ML-r2SCAN gives Si₀.₄₂Ta₀.₃₄Y₀.₂₄O₂.₀₅ glass (remark: a learned potential made the glass) a formation energy of -3.13 eV/atom.
ML-r2SCAN gives amorphous As59Sc41 oxynitride with 9% N (remark: a learned potential made the glass) a formation energy of -2.44 eV/atom.
ML-r2SCAN predicts that Ta₀.₆₄Si₀.₃₆OxNy glass (N/(N+O) = 0.35) (remark: a learned potential made the glass) has a formation energy of -2.17 eV/atom.
ML-r2SCAN gives Si₀.₉₂Mg₀.₀₈OxNy glass (N/(N+O) = 0.18) (remark: a learned potential made the glass) a formation energy of -2.51 eV/atom.